# Predictions of a model fitted to DFT for real and hypothetical materials (not calculations)

Within ML-r²SCAN+rVV10 with HSE06 band edges, the Pnma PtSi(011)/I-43d Bi4Si3O12(100) interface (remark: this method failed a lab check) is found to have an n-type barrier height of 2.14 eV.
Fm-3m Au(100) on P4/nmm LaCuOSe(100) was studied in ML-r²SCAN+rVV10 with HSE06 band edges (remark: this method failed a lab check), where its n-type barrier height equals 1.95 eV.
Within ML-r²SCAN+rVV10 with HSE06 band edges, the P6/mmm LaCu2(10-10)/P6_3/mmc Li3P(0001) interface (remark: this method failed a lab check) is found to have an n-type barrier height of 0.10 eV.
Within ML-r²SCAN+rVV10 with HSE06 band edges, P63/mmc Ti(10-11) on P42/mnm MgF2(101), fit 2 (remark: this method failed a lab check) is found to have an n-type barrier height of 2.46 eV.
the Pm-3m ZrRu(110)/C2/m Ga2O3(100) interface was studied in ML-r²SCAN+rVV10 with HSE06 band edges (remark: this method failed a lab check), where its n-type barrier height equals 0.03 eV.
the P-3m1 Sc2C(01-11)/C2/m MgMoO4(110) interface was studied in ML-r²SCAN+rVV10 with HSE06 band edges (remark: this method failed a lab check), where its n-type barrier height equals 0.60 eV.
Within ML-r²SCAN+rVV10 with HSE06 band edges, the P6_3/mmc Ru(10-11)/I-42d MgSiAs2(100) interface (remark: this method failed a lab check) is found to have an n-type barrier height of 0.96 eV.
the Fd-3m NdPt2(110)/Fm-3m CaO(100) interface was studied in ML-r²SCAN+rVV10 with HSE06 band edges (remark: this method failed a lab check; 4f levels left out), where its n-type barrier height equals 1.85 eV.
Within ML-r²SCAN+rVV10 with HSE06 band edges, the P6_3/mmc Zn(0001)/I4_1/a SrAu2O4(110) interface (remark: this method failed a lab check) is found to have an n-type barrier height of 1.13 eV.
the Pm-3m FeNi3(110)/I-42d ZnSiAs2(110) interface was studied in ML-r²SCAN+rVV10 with HSE06 band edges (remark: this method failed a lab check), where its n-type barrier height equals 1.06 eV.
Within ML-r²SCAN+rVV10 with HSE06 band edges, the P6_222 TaGe2(10-10)/P-3m1 SnS2(0001) interface (remark: this method failed a lab check) is found to have an n-type barrier height of 0.50 eV.
Within ML-r²SCAN+rVV10 with HSE06 band edges, the Immm V3B4(001)/P6_3mc InN(0001)A interface, coincidence cell 2 (remark: this method failed a lab check) is found to have an n-type barrier height of -0.69 eV.
the C2/m CuAl(001)/R-3m GeSb2Te4(0001) interface was studied in ML-r²SCAN+rVV10 with HSE06 band edges (remark: this method failed a lab check), where its n-type barrier height equals -0.07 eV.
the Pm-3m NiAl(110)/Fddd Ag2SeO4(011) interface was studied in ML-r²SCAN+rVV10 with HSE06 band edges (remark: this method failed a lab check), where its n-type barrier height equals 0.06 eV.
the Fm-3m TiN(100)/Pnma Ca2Sn(100) interface was studied in ML-r²SCAN+rVV10 with HSE06 band edges (remark: this method failed a lab check), where its n-type barrier height equals 0.45 eV.
Within ML-r²SCAN+rVV10 with HSE06 band edges, the P6_3/mmc AuSn(0001)/R3m Sb2TeSe2(0001) interface (remark: this method failed a lab check) is found to have an n-type barrier height of -0.21 eV.